{"formula": "NpSn2F8", "sg": "C2/m", "xc": "ML-r²SCAN+rVV10 shifted to the HSE06 gap", "direct absorption edge (α = 10 μm⁻¹) [eV]": 4.56}
{"formula": "TiCdSiO5", "sg": "Cc", "xc": "ML-r²SCAN", "maximum effective transverse piezoelectric stress constant of a clamped thin film [C/m2]": 2.28}
{"formula": "Sc6BiSe5", "sg": "C2/m", "xc": "ML-r²SCAN", "T_lum (film thickness 10 nm) [%]": 58.1}
{"formula": "SrMg3Sn5As6Pd15", "sg": "Immm", "xc": "ML-r²SCAN", "volume-specific absorption cross-section σ_abs/V of a small sphere in H₂O (700–1350 nm) [μm²/μm³]": 5.12}